Estimates for ideal, clean interfaces

Compound  Theory  Remark  Work of separation [J/m²]
layered LiNbO₂(0001) on α-BiNbO₄(100)  surrogate r2SCAN+rVV10  -  1.1
tetragonal Mo₂B(211) on bcc Nb(110)  surrogate r2SCAN+rVV10  -  5.3
α-Ga(111) on tetragonal NbAs(101)  surrogate r2SCAN+rVV10  -  2.3
cubic YPd₃(111) on cubic V₃Ge(111)  surrogate r2SCAN+rVV10  -  3.3
rhombohedral Zr₃O(0001) on cubic TiIr₃(111)  surrogate r2SCAN+rVV10  -  5.4
orthorhombic LaYO₃(001) on α-Ge₃N₄(101̄0)  surrogate r2SCAN+rVV10  -  2.2
AuCu3-type TmIn₃(100) on cubic YMg(110)  surrogate r2SCAN+rVV10  -  2.1
Fd-3m Pd13Te3(111) on Fd-3m ZrMo2(111)  surrogate r2SCAN+rVV10  -  5
cubic LaSe(100) on monoclinic BaBiO₃(111)  surrogate r2SCAN+rVV10  this method failed a lab check: work of separation  3.2
monoclinic ZnV₂O₆(001) on orthorhombic KO(111)  surrogate r2SCAN+rVV10  -  0.3
fcc Ag(111) on tetragonal Ti₂N(110)  surrogate r2SCAN+rVV10  -  2.8
monoclinic NbAs₂(001) on orthorhombic GeS(100)  surrogate r2SCAN+rVV10  this method failed a lab check: work of separation  1.7
tetragonal Ti₅Te₄(110) on tetragonal V₈N(110)  surrogate r2SCAN+rVV10  -  2.4
rock-salt ThP(100) on orthorhombic YGe₃(021)  surrogate r2SCAN+rVV10  -  1.3
Heusler Co₂MnGe(100) on palmierite-type Ba₃V₂O₈(011̄2)  surrogate r2SCAN+rVV10  this method failed a lab check: work of separation  1.2
Cmcm TaB(001) on P21/c As2S3(010)  surrogate r2SCAN+rVV10  this method failed a lab check: work of separation  2.4
tetragonal Nb₅Se₄(110) on tetragonal PdHg(110)  surrogate r2SCAN+rVV10  -  1.2
cubic Fe₃O₄(111) on cubic Ca(111)  surrogate r2SCAN+rVV10  -  2.9
trigonal TiSe₂(0001) on hexagonal V₂AlC(0001)  surrogate r2SCAN+rVV10  -  2.4
hexagonal WN(0001) on fcc Ni(111)  surrogate r2SCAN+rVV10  -  5.5
hexagonal Re(0001) on rhombohedral TlBiTe₂(0001)  surrogate r2SCAN+rVV10  this method failed a lab check: work of separation  0.8
bcc Mo(100) on hexagonal ScB₂(0001)  surrogate r2SCAN+rVV10  -  5.9
tetragonal Mn₂Au(001) on α2-Ti₃Al(101̄0)  surrogate r2SCAN+rVV10  -  3.7
Pm-3m Ni3Si(110) on P-3m1 La2O3(01-11)  surrogate r2SCAN+rVV10  this method failed a lab check: work of separation  1.9